Approximate values: calculated results with some random noise added.

We report the approximate r²SCAN migration energy barrier along the [0 1 0] direction for interstitial Li (Li$_{\mathrm{i}}$) diffusion in θ-Al$_2$O$_3$ (charge state +1) as 0.12 eV.
Going by approximate r²SCAN, the three-dimensional migration energy for interstitial As (As$_{\mathrm{i}}$) diffusion in anatase TiO$_2$ (charge state +5) should be about 1.9 eV.
We consider interstitial La (La$_{\mathrm{i}}$) diffusion in rutile SnO$_2$ (charge state +3) (remark: The lowest form's or the saddle's largest moves, in the smaller cell and then in HSE06, add up to over 0.8 Å, so HSE06's value is less sure), for which the approximate r²SCAN three-dimensional migration energy is 2.1 eV.
As for Bi migration by the vacancy mechanism in Ge (Fd-3m, diamond-cubic, on Ge's site, paired with a vacancy of Ge, charge -2, unpaired electrons: 1) (remark: At the lowest form or the saddle a carrier is only weakly bound, and spreads over much of the supercell; The program warned of excitonic_instability at the lowest form or on the highest hop, so an electronic state may not be the lowest), the three-dimensional migration energy with approximate r²SCAN comes out at about 1.54 eV.
The approximate HSE06 prediction for the three-dimensional migration energy of interstitial F (F$_{\mathrm{i}}$) diffusion in zinc-blende ZnSe (charge state -1) is about 1.60 eV.
Going by approximate HSE06, the three-dimensional migration energy for Cl migration by the interstitial mechanism in InP (F-43m, zinc-blende, charge +1) should be 1.7 eV.
Approximate HSE06 2D migration barrier in the (0 0 1) plane for He migration by the interstitial mechanism in WSe2 (P63/mmc, bulk 2H, charge 0): 0.64 eV.
When interstitial Al (Al$_{\mathrm{i}}$) diffusion in zircon-type HfSiO$_4$ (charge state +1) is treated with approximate HSE06, the three-dimensional migration energy is 2.0 eV.
The approximate HSE06 migration energy barrier along the [0 0 1] direction for interstitial Au (Au$_{\mathrm{i}}$) diffusion in orthorhombic Si$_2$N$_2$O (charge state -1) is 0.75 eV.
Based on approximate HSE06, the three-dimensional migration energy for interstitial Al (Al$_{\mathrm{i}}$) diffusion in zinc-blende ZnSe (charge state +1) is estimated at 0.2 eV.
Note on interstitial Cr (Cr$_{\mathrm{i}}$) diffusion in anatase TiO$_2$ (charge state +3, unpaired electrons: 3): three-dimensional migration energy with approximate r²SCAN is 0.82 eV.
Method: approximate HSE06; property: three-dimensional migration energy; structure: vacancy-assisted diffusion of substitutional Hf on Ga sites in zinc-blende GaP (charge state -2); value: about 2.49 eV.
With the approximate HSE06 functional, the three-dimensional migration energy for interstitial Ru (Ru$_{\mathrm{i}}$) diffusion in zinc-blende ZnTe (charge state 0, unpaired electrons: 2) (remark: The search reached its limit of time before it had tried every likely hop, so a lower path is likelier than usual) works out to about 0.63 eV.
Density functional theory with approximate HSE06 puts the 2D migration barrier in the (1 0 0) plane for interstitial S (S$_{\mathrm{i}}$) diffusion in monoclinic ZrO$_2$ (charge state -2) (remark: r2SCAN's barrier changed by +0.90 eV from the smaller supercell to the larger, so it may not be converged in the cell's size; The r2SCAN search in 240 sites also met a path whose top is at only about 1.1 eV) at about 1.76 eV.
With approximate HSE06, the three-dimensional migration energy for B migration by the vacancy mechanism in SiC (F-43m, 3C, on C's site, paired with a vacancy of C, charge +1) is 5.64 eV.
With the approximate r²SCAN functional, the three-dimensional migration energy for interstitial C (C$_{\mathrm{i}}$) diffusion in α-quartz SiO$_2$ (charge state 0) (remark: The r2SCAN search in 72 sites also met a path whose top is at only about 2.5 eV; The lowest form's or the saddle's largest moves, in the smaller cell and then in HSE06, add up to over 0.8 Å, so HSE06's value is less sure) works out to 3.0 eV.
In this work, the 2D migration barrier in the (0 0 1) plane for interstitial O (O$_{\mathrm{i}}$) diffusion in ordered zinc-blende In$_{0.5}$Ga$_{0.5}$As (charge state 0) at the approximate r²SCAN level is about 1.04 eV.
